Surrogate-model predictions for real and hypothetical materials (not calculations):

SrSnO3/BaHf0.25Ti0.75O3 on BaSnO3(001) by an ML model of a dielectric-dependent hybrid + SOC (remark: this method failed a lab check) => valence band offset (SrSnO3 relative to BaHf0.25Ti0.75O3) -0.66 eV
La0.5Bi0.5Al0.75Sc0.25O3/PbTiO3 (substrate: SrTiO3(001)) by an ML model of a dielectric-dependent hybrid + SOC (remark: this method failed a lab check) => valence band offset (La0.5Bi0.5Al0.75Sc0.25O3 relative to PbTiO3) -0.82 eV